Sn<sub>6</sub>ScSe<sub>8</sub> (#225); ML-r2SCAN+rVV10; elastic stiffness constant C<sub>11</sub>: 93 GPa
Ca<sub>6</sub>YTe<sub>8</sub> (#225); ML-r2SCAN+rVV10; elastic stiffness constant C<sub>11</sub>: 69 GPa
Ca<sub>2</sub>ZnGe<sub>2</sub> (#12); ML-r2SCAN; elastic stiffness constant C<sub>11</sub>: 106 GPa
Sr<sub>8</sub>Sc<sub>4</sub>Zn<sub>4</sub>Ag<sub>3</sub>Pt<sub>3</sub> (#38); ML-r2SCAN; elastic stiffness constant C<sub>11</sub>: 65 GPa
Zr5Al5Ga6FeIr (Pm); ML-r2SCAN; elastic stiffness constant C<sub>11</sub>: 215 GPa
YW3Os4 (I4/mmm); ML-r2SCAN; elastic stiffness constant C<sub>11</sub>: 442 GPa
LaAu<sub>11</sub>Sn (#12); ML-r2SCAN; elastic stiffness constant C<sub>11</sub>: 150 GPa
Sr2Ir9B6 (P6/mmm); ML-r2SCAN; elastic stiffness constant C<sub>11</sub>: 427 GPa
Mo<sub>5</sub>P<sub>4</sub> (#87); ML-r2SCAN; elastic stiffness constant C<sub>11</sub>: 313 GPa
AgMo<sub>2</sub>RhO<sub>8</sub> (#2); ML-r2SCAN; elastic stiffness constant C<sub>11</sub>: 118 GPa
Ga<sub>3</sub>Pd<sub>3</sub>W<sub>2</sub> (#35); ML-r2SCAN; elastic stiffness constant C<sub>11</sub>: 280 GPa
ScIn7Sb2Se9 (Fm-3m); ML-r2SCAN+rVV10; elastic stiffness constant C<sub>11</sub>: 91 GPa
Ti<sub>4</sub>SnAs<sub>2</sub>P (#164); ML-r2SCAN; elastic stiffness constant C<sub>11</sub>: 178 GPa
NiMgGeO4 (Imma); ML-r2SCAN; elastic stiffness constant C<sub>11</sub>: 315 GPa
Ca<sub>2</sub>CrSnO<sub>6</sub> (#139); ML-r2SCAN+U; elastic stiffness constant C<sub>11</sub>: 331 GPa
Ag<sub>4</sub>SnAu (#99); ML-r2SCAN; elastic stiffness constant C<sub>11</sub>: 121 GPa
Hf<sub>4</sub>MnZn (#123); ML-r2SCAN; elastic stiffness constant C<sub>11</sub>: 191 GPa
Ag3LaNi8YZn3 (P4/mmm); ML-r2SCAN; elastic stiffness constant C<sub>11</sub>: 184 GPa
HfWC<sub>2</sub>O<sub>6</sub> (#15); ML-r2SCAN+U; elastic stiffness constant C<sub>11</sub>: 220 GPa
Ca<sub>3</sub>Al<sub>8</sub>ZnC<sub>8</sub> (#63); ML-r2SCAN+rVV10; elastic stiffness constant C<sub>11</sub>: 316 GPa
ScPdCuGa (#216); ML-r2SCAN; elastic stiffness constant C<sub>11</sub>: 153 GPa
ordered RbGaMo<sub>1.5</sub>W<sub>0.5</sub>O<sub>8</sub> (#164); ML-r2SCAN+U; elastic stiffness constant C<sub>11</sub>: 109 GPa
DyO (Fm-3m); ML-r2SCAN; elastic stiffness constant C<sub>11</sub>: 347 GPa
Sm<sub>2</sub>Hf<sub>4</sub>NiIr (#166); ML-r2SCAN; elastic stiffness constant C<sub>11</sub>: 161 GPa